Wherever a method is named below, the value is a machine-learned estimate of what it would give, not a calculation or measurement. Some random noise has been added.

Checked the ML-estimated r2SCAN segregation energy per atom (most stable interface position minus a position inside the semiconductor) for one tin atom in place of a host Si atom at the Si (110) face beneath a layer of TiB (remark: an idealized interface) and got -0.16 eV.
For an interface between Mo3Ge and Si (100) containing substitutional boron on the Si site (remark: an idealized interface), the dopant segregation energy at the ML-estimated r2SCAN level of theory is -0.67 eV.
Note on tin substituting for Si at the interface of amorphous HfO2 on Si3Ge (001) (remark: an idealized interface; a learned potential made the glass): interface segregation energy (referenced to the dopant inside the semiconductor, negative if the best interface site attracts it) with ML-estimated r2SCAN is about -0.21 eV.
Using ML-estimated r2SCAN, we find that the dopant segregation energy (positive if the dopant prefers the semiconductor interior to every interface site) for an extra lithium atom between lattice sites at the junction of amorphous Sc0.6La0.4O1.5 and Si (100) (remark: an idealized interface; a learned potential made the glass) is about -2.32 eV.
Note on an interstitial chlorine atom in the interfacial region of GdSi2/Ge (100) (remark: an idealized interface): dopant segregation energy (best interface site relative to the semiconductor interior, negative if the interface is preferred) with ML-estimated r2SCAN is about -5.2 eV.
The energy of segregation (dopant at the optimal interface site minus dopant in the semiconductor) for the scandium interstitial sitting between the Ta film and the Ge (100) surface (remark: an idealized interface), according to ML-estimated r2SCAN, is -2.1 eV.
Question: For carbon on the Ge sublattice located at the Ge (110)/Ni3Si boundary (remark: an idealized interface), what is the segregation energy (dopant energy at the best interface site minus that inside the semiconductor) in ML-estimated r2SCAN? Answer: -0.40 eV.
Turning to the niobium interstitial at the interface of amorphous Al0.6Si0.4O1.7 on Si (100) (remark: an idealized interface; a learned potential made the glass), the ML-estimated r2SCAN segregation energy (dopant energy at the best interface site minus that inside the semiconductor) amounts to -0.2 eV.
The ML-estimated r2SCAN value of the interface segregation energy (lowest-energy interface site minus semiconductor bulk site) for the oxygen interstitial at an interface site in the CaSi/Si (110) stack (remark: an idealized interface) is about -2.2 eV.
